Machine-learning estimates for known or invented materials (not simulated directly)

At the ML-r2SCAN level, B$_4$Co$_{89}$P$_7$ glass (remark: a learned potential made the glass; the modulus is about 15% above a fully relaxed glass's) shows a Young's modulus of 157 GPa.
At the ML-r²SCAN+rVV10 level, amorphous Cr$_{62}$N$_{18}$P$_{16}$Si$_4$ (mass density 3.049 g cm⁻³) (remark: a learned potential made the glass) shows a per-atom formation energy of 0.00 eV/atom.
At the ML-r2SCAN level, a (021) slab of Ba$_4$BiTaO$_8$ in Cmmm (from the bulk band edges) shows a valence band maximum below the vacuum level of 2.78 eV.
According to ML-r2SCAN, the (Mg_Cd + Cd_Mg) defect complex in MgCd$_3$Se$_4$ in P-43m (charge: 0) has an E$_f$ (close antisite pair) of -0.01 eV.
According to ML-r2SCAN, ScGaSiO$_5$ in P4mm has an optical permittivity ε$_{opt}$ of 3.38.
According to ML-r²SCAN, quasi-harmonic to first order, MgPd$_2$Sn$_2$ in P-3m1 has a r2SCAN-calculated average linear thermal expansivity at room temperature of 14.4 ppm/°C.
At the ML-G0W0 with spin-orbit coupling level, SrAgP in P6$_3$/mmc shows a predicted energy gap of 0.91 eV.
At the ML-r2SCAN level, Ag$_3$GePt$_2$F$_{13}$ in P2$_1$3 shows a m$_e$* of 7.9 m_0.
According to ML-r²SCAN+rVV10 with HSE06 band edges, Pm-3m BaSnO3(110) on R-3m BaGeF6(11-20) has a VBO (BaSnO$_3$ − BaGeF$_6$) of 3.49 eV.
According to ML-r²SCAN+rVV10, cubic Sr$_3$SnO(100) covered by tetragonal Zr$_2$Ni(110) (remark: this method failed a lab check) has a work of separation W$_{sep}$ of 2.03 J/m².
According to ML-r2SCAN, amorphous Si–N–H (61 at.% Si, 11 at.% N and 28 at.% H, mass density 2.088 g cm⁻³) (remark: a learned potential made the glass) has a static dielectric constant ε$_0$ of 11.5.
At the ML-HSE06 level, K4LiSc2AgAs4 in R3 shows a predicted energy gap of 2.00 eV.